Surrogate-model predictions

P6<sub>3</sub>mc CdBr<sub>2</sub>(0001) covered by R-3m MgAl<sub>2</sub>Se<sub>4</sub>(0001) / ML-r²SCAN+rVV10 / interface separation energy 0.23 J/m²
Fd-3m NdPt2(110) on Fd-3m YRh2(100) / ML-r²SCAN+rVV10 / interface separation energy 3.56 J/m²
Cmcm ZrSi(001) covered by Pm-3n Nb<sub>3</sub>Pt(110) / ML-r²SCAN+rVV10 / interface separation energy 4.01 J/m²
Pnma TlAgTe(100) covered by Fm-3m Cu(100) / ML-r²SCAN+rVV10 (remark: this method failed a lab check: work of separation) / interface separation energy 1.35 J/m²
P-3m1 Ti<sub>2</sub>O(10-10) covered by P4/mmm MnPt(110) / ML-r²SCAN+rVV10 / interface separation energy 4.15 J/m²
P6/mmm HfB<sub>2</sub>(0001) covered by Fd-3m YIr<sub>2</sub>(100) / ML-r²SCAN+rVV10 / interface separation energy 5.21 J/m²
P-31m BaSb<sub>2</sub>O<sub>6</sub>(11-20) covered by Fm-3m NdSe(100) / ML-r²SCAN+rVV10 (remark: this method failed a lab check: work of separation) / interface separation energy 2.48 J/m²
Pmmn RuB<sub>2</sub>(100) covered by Pm-3m AuZn(110) / ML-r²SCAN+rVV10 / interface separation energy 2.72 J/m²